Output of a DFT surrogate (not calculations)

ML-r2SCAN+rVV10 run on rhombohedral In1 Pb2 Sb1 (#166) finished: states at Fermi level with spin-orbit coupling = 0.48 per eV per atom
ML-r2SCAN+rVV10 shifted to the HSE06 gap run on monoclinic Cl2 Cu1 H6 I6 N4 (#4) finished: onset of direct absorption at 10 per μm = 2.3 eV